None of the values below was calculated or measured; each is a machine-learned estimate of what the named method would yield. Some random noise has been added.

Property: interfacial work of separation; system: Ru(0001) on corundum-type In2O3(0001) with Mn impurities at 1.3e15 cm⁻² where the two meet (remark: this method failed a lab check: a work of adhesion's change between two substrates); surrogate r²SCAN+rVV10 value: 4.2 J/m^2.
For the Al(001)-on-β-gallia-type Ga2O3(010) interface carrying 1.3e15 C atoms per square centimetre (remark: not checked against measurements), surrogate r²SCAN gives the relaxed work of adhesion as 1.7 J/m^2.
Q: What is the surrogate r²SCAN dopant segregation energy for ZrAg on Si(001) with an extra Zn atom between lattice sites at the interface (remark: an idealized interface)? A: -3.2 eV.
Using surrogate HSE, we find that the binding energy of the complex (energy cost of separating the pair) for neutral defects for La on Si's site next to interstitial Ru in 3C-SiC (F-43m) is 2.4 eV.
